These calculated values have been blurred a little, so none is exact

silicon, nearest-neighbor pair of a H atom at an interstitial site and In on the Si site; approximate HSE06; binding energy (positive if they attract) (between neutral defects) 1.45 eV
diamond (C), nearest-neighbour configuration of a single C vacancy and the O-on-C substitution; approximate HSE06; transition level below conduction band (0/-1) 2.3 eV
HfZrO4 (space group Pc), Mg_Hf-H_i pair, an ordered alloy; approximate HSE06 (remark: the host may rearrange around Mg_Hf–H_i(+1)); thermodynamic charge transition level (+1/-1) from the valence band 0.9 eV
monoclinic HfO2, extra, interstitial Li atom beside a Hf vacancy; approximate HSE06 (remark: the host may rearrange around v_Hf–Li_i(+1); the host may rearrange around v_Hf(0)); defect-pair binding energy for v_Hf(0) + Li_i(+1) → v_Hf–Li_i(+1) 1.4 eV
cubic BAs (space group F-43m), first-neighbour pair formed by the C_As substitutional defect and an empty B lattice site; approximate HSE06; ε(0/-1) referenced to the valence band edge 0.82 eV
bixbyite Y2O3, complex of a hafnium atom occupying an yttrium site and the oxygen vacancy; approximate HSE06; stabilization energy of the pair in Hf_Y(0) + v_O(0) → Hf_Y–v_O(0) 0.05 eV
wurtzite ZnO, Be on interstitial sites in the +2 charge state; approximate r2SCAN; energy barrier for diffusion (excluding formation) (within the (0 0 1) plane) 0.42 eV
ZB GaAs, 1NN complex of substitutional Se on the As site with the Si-on-Ga substitution; approximate HSE06; binding energy for Se_As(+1) + Si_Ga(+1) → Se_As–Si_Ga(+2) -0.94 eV